Surrogate-model predictions

PbTi3O7(100) with a CuGaS2(110) overlayer by surrogate r²SCAN+rVV10 → work of separation 0.8 J/m²
AgLaOS(102) with a Ge(100) overlayer by surrogate r²SCAN+rVV10 → work of separation 1.3 J/m²
AuZn(110) with a ZrTe(11-20) overlayer by surrogate r²SCAN+rVV10 → work of separation 1.6 J/m²
RbLaSe2(10-14) with an AlPO4(0001) overlayer by surrogate r²SCAN+rVV10 → work of separation 1.2 J/m²
Ba(110) on Ti-ended Ti2AlN(0001) (211 MAX structure) by surrogate r²SCAN+rVV10 (remark: this method has passed no lab check, and failed one on pairs that react) → work of separation 2 J/m²
NaI(100) with a NbTe4(110) overlayer by surrogate r²SCAN+rVV10 (remark: this method failed a lab check: work of separation) → work of separation 0.2 J/m²
Xe(111) with a rhombohedral CuAlO2(11-20) overlayer by surrogate r²SCAN+rVV10 → work of separation 0.2 J/m²
Si3Ge(112) [diamond structure (110)] with a Pd(110) overlayer by surrogate r²SCAN+rVV10 (remark: this method failed a lab check: work of separation) → work of separation 4.5 J/m²